Within ML-r²SCAN+rVV10, Tl2YLaS4 (Ima2) is found to have an electron effective mass of 0.82 m0.
Within ML-r²SCAN+rVV10, KYZr2Te6 (P-31m) is found to have an electron effective mass of 0.77 m0.
HfNb6Co4H2SO24 (P21/m) was studied in ML-r²SCAN+rVV10, where its electron effective mass equals 7.1 m0.
Sr2Fe(AsS4)3 (C2/c) was studied in ML-r²SCAN+U, where its electron effective mass equals 12.0 m0.
SrCoNbInO6 (P1) was studied in ML-r²SCAN+U, where its electron effective mass equals 1.56 m0.
Within ML-r²SCAN+U, Al3VO6 (R-3) is found to have an electron effective mass of 14.3 m0.
C13H16O4Mo (P21) was studied in ML-r²SCAN+rVV10, where its electron effective mass equals 12.0 m0.
Within ML-r²SCAN+rVV10, Ba2MnAlS5 (Cmc21) is found to have an electron effective mass of 1.93 m0.